ML estimates for materials that may not exist (not calculations).

ML-r2SCAN meta-GGA predicts that AlAu6Zn5 (Cmmm, orthorhombic) has a ⟨ε_2^inter⟩ (800–2500 nm) of 21. ML-r2SCAN + SOC gives Sr2Ti3O8 (C2/m) a spin-splitting parameter α of the conduction band of 0.000 eV Å. ML-r2SCAN meta-GGA gives Pt2Mg3Au4 (C2/m, monoclinic) an ε_2^inter(5 eV) of 5.1. ML-r2SCAN meta-GGA gives ScAuPtSb (F-43m, cubic) an intensity reflection coefficient at 633 nm of 62 %. ML-r2SCAN meta-GGA predicts that an Au3FeF8(110) slab (P1, triclinic) (from the bulk band edges) has a conduction band minimum below the vacuum level of 6.7 eV. ML-r2SCAN+U gives V7Sb2AsP14O36 (P41, tetragonal) a Poisson's ratio of 0.24. ML-r2SCAN and HSE06 predicts that Am3Sc9AlO21 (Cmc21, orthorhombic) has a maximum harvesting FOM (e_31,f)²/(ε_0ε_r) of 0.6 GPa. ML-r2SCAN+rVV10 predicts that a hexagonal Ti2AlN(0001)/cubic BaSnO3(110) junction, coincidence cell 2 has a closest atomic contact across the interface of 1.9 Å. ML-r2SCAN meta-GGA gives K2RbTeF (Imma, orthorhombic) a mass per unit volume of 3.2 g/cm^3. ML-r2SCAN+rVV10 predicts that Ba2MnS3 (P-3m1, trigonal) has a v_m of 2.8 km s⁻¹. ML-r2SCAN meta-GGA gives LaMg2Mn (P4/mmm) an ε_2^inter(1.25 eV) of 34. ML-r2SCAN meta-GGA predicts that SbO(PO4) (P212121, orthorhombic) has a predicted slope of E_g versus the natural logarithm of volume of -8.4 eV. ML-r2SCAN meta-GGA gives Ca12Zn5Cu5Au2 (P-1, triclinic) an elastic stiffness C66 of 20 GPa. ML-r2SCAN meta-GGA predicts that In(NO3)3 (Cc) has a maximum longitudinal piezoelectric coefficient d_33* of 26 pC/N. ML-r2SCAN+rVV10 gives FePtSb6 (C2/m, monoclinic) an elastic stiffness C33 of 179 GPa. ML-r2SCAN+rVV10 predicts that a Rb2Te(110) slab (Fm-3m, cubic) has a position of filled surface states above the valence band edge of 0.39 eV.